# Learned estimates of DFT results for known or invented materials

Tl<sub>6</sub>ZrCa<sub>4</sub>Sr<sub>2</sub>Si<sub>2</sub>O<sub>21</sub> in P222, #16 by ML-r²SCAN => largest effective e<sub>31</sub> of a substrate-clamped film 0.36 C m⁻²
LuGaTeO<sub>6</sub> in P4<sub>2</sub>nm, #102 by ML-r²SCAN => largest effective e<sub>31</sub> of a substrate-clamped film 0.207 C m⁻²
CdAg<sub>2</sub>SiTe<sub>3</sub>S in Cm, #8 by ML-r2SCAN+rVV10 and r2SCAN => largest effective e<sub>31</sub> of a substrate-clamped film 0.286 C m⁻²
IrSiSbO<sub>6</sub> in P4<sub>2</sub>nm, #102 by ML-r2SCAN+U and HSE06 => largest effective e<sub>31</sub> of a substrate-clamped film 0.108 C m⁻²
BaFeTiP<sub>3</sub>O<sub>12</sub> in R3c, #161 by ML-r2SCAN+U and HSE06 => largest effective e<sub>31</sub> of a substrate-clamped film 0.121 C m⁻²
KGdP2S6 in P21 by ML-r²SCAN => largest effective e<sub>31</sub> of a substrate-clamped film 0.128 C m⁻²
Cr<sub>2</sub>Ga<sub>5</sub>Ge<sub>3</sub>Bi<sub>5</sub>O<sub>30</sub> in Cm, #8 by ML-r2SCAN+U and HSE06 => largest effective e<sub>31</sub> of a substrate-clamped film 0.70 C m⁻²
KRbN2H4S2O6 in P21 by ML-r²SCAN => largest effective e<sub>31</sub> of a substrate-clamped film 0.136 C m⁻²
CaZnOS (calcium zinc oxysulfide) in P6<sub>3</sub>mc, #186 by ML-r²SCAN => largest effective e<sub>31</sub> of a substrate-clamped film 0.72 C m⁻²
PbMoCdO<sub>6</sub> in P-42m, #111 by ML-r2SCAN+rVV10 and r2SCAN => largest effective e<sub>31</sub> of a substrate-clamped film 1.30 C m⁻²
ordered InSb<sub>0.5</sub>P<sub>0.5</sub> in I-42d, #122 by ML-r2SCAN+rVV10 and r2SCAN => largest effective e<sub>31</sub> of a substrate-clamped film 0.064 C m⁻²
BiSbB<sub>6</sub>O<sub>12</sub> in P2, #3 by ML-r²SCAN => largest effective e<sub>31</sub> of a substrate-clamped film 0.54 C m⁻²
GaIn<sub>2</sub>Hf<sub>9</sub>C<sub>3</sub>N<sub>11</sub> in Pm, #6 by ML-r²SCAN => largest effective e<sub>31</sub> of a substrate-clamped film 1.05 C m⁻²
PbNbS3 in P4mm by ML-r2SCAN+U and HSE06 => largest effective e<sub>31</sub> of a substrate-clamped film 0.54 C m⁻²
CaGa2Bi2O7 in R32 by ML-r²SCAN => largest effective e<sub>31</sub> of a substrate-clamped film 0.239 C m⁻²
Cu<sub>8</sub>Fe<sub>2</sub>O<sub>21</sub>As<sub>4</sub> in C2, #5 by ML-r2SCAN+U and HSE06 => largest effective e<sub>31</sub> of a substrate-clamped film 0.187 C m⁻²
SrMo2O7 in P21 by ML-r²SCAN => largest effective e<sub>31</sub> of a substrate-clamped film 0.233 C m⁻²
Al<sub>2</sub>Pb<sub>2</sub>O<sub>5</sub> in P1, #1 by ML-r²SCAN => largest effective e<sub>31</sub> of a substrate-clamped film 0.96 C m⁻²
Ga<sub>3</sub>ScCaOS<sub>6</sub> in R3c, #161 by ML-r²SCAN => largest effective e<sub>31</sub> of a substrate-clamped film 0.220 C m⁻²
Al<sub>4</sub>Ca<sub>3</sub>O<sub>9</sub> in R3, #146 by ML-r2SCAN and HSE06 => largest effective e<sub>31</sub> of a substrate-clamped film 0.62 C m⁻²
Cu8Fe2O5(VO4)4 in P21 by ML-r2SCAN+U and HSE06 => largest effective e<sub>31</sub> of a substrate-clamped film 0.190 C m⁻²
Ge<sub>3</sub>O<sub>2</sub>S in P3m1, #156 by ML-r2SCAN+rVV10 and r2SCAN => largest effective e<sub>31</sub> of a substrate-clamped film 0.48 C m⁻²
PtSi<sub>3</sub>P<sub>4</sub> in I-42m, #121 by ML-r²SCAN => largest effective e<sub>31</sub> of a substrate-clamped film 0.69 C m⁻²
Ta<sub>32</sub>CaSr<sub>7</sub>O<sub>88</sub> in P312, #149 by ML-r²SCAN => largest effective e<sub>31</sub> of a substrate-clamped film 0.219 C m⁻²
Ti3Ni4Bi4 in I-42m by ML-r²SCAN => largest effective e<sub>31</sub> of a substrate-clamped film 0.59 C m⁻²
GaInZnSe<sub>2</sub>S<sub>2</sub> in C2, #5 by ML-r²SCAN => largest effective e<sub>31</sub> of a substrate-clamped film 0.223 C m⁻²
Bi<sub>6</sub>Ba<sub>4</sub>O<sub>19</sub> in I23, #197 by ML-r²SCAN => largest effective e<sub>31</sub> of a substrate-clamped film 0.54 C m⁻²
Li4TiTe4 in I-42m by ML-r2SCAN+rVV10 and r2SCAN => largest effective e<sub>31</sub> of a substrate-clamped film 0.157 C m⁻²
LaSiSbO<sub>6</sub> in P312, #149 by ML-r²SCAN => largest effective e<sub>31</sub> of a substrate-clamped film 0.56 C m⁻²
Lu<sub>2</sub>YLaO<sub>6</sub> in Imm2, #44 by ML-r²SCAN => largest effective e<sub>31</sub> of a substrate-clamped film 0.202 C m⁻²
NbTiFeO<sub>6</sub> in P4<sub>2</sub>nm, #102 by ML-r2SCAN+U and HSE06 => largest effective e<sub>31</sub> of a substrate-clamped film 0.69 C m⁻²
MgMnO(AsO4) in Cc by ML-r2SCAN+U and HSE06 => largest effective e<sub>31</sub> of a substrate-clamped film 0.63 C m⁻²